monoclinic H6Au2I3Br [C2/m, monoclinic]; ML-r2SCAN+rVV10; energy of formation -0.05 eV/atom
Hf6Ti6Si2Ir9 [C2/m], (001) surface; ML-r²SCAN; work function 4.01 eV
orthorhombic MoCa3N4 [Pmn21, orthorhombic], Mo_{N} center; ML-HSE (remark: further charges may be stable); transition level above valence band (+1/0) 2.55 eV
Cmcm Gd3NbO7(100) on Pm-3m CsPbCl3(100); ML-r2SCAN+rVV10 with HSE06 band edges (remark: 4f levels left out); valence offset (film less substrate) -2.58 eV